Machine-learning estimates for real and hypothetical materials.

Within ML-HSE, a strontium atom occupying a copper lattice site in AgCuCdGeSe4 [I-4] (remark: further charges may be stable) is found to have a charge-state transition level (+1/0) referenced to the VBM of 0.80 eV.
Hydrogen at an interstitial site in MgCdSn2As4 [I-4] was studied in ML-r²SCAN+rVV10 with HSE06 band edges (remark: further charges may be stable), where its charge-state transition level (+1/0) referenced to the VBM equals 0.80 eV.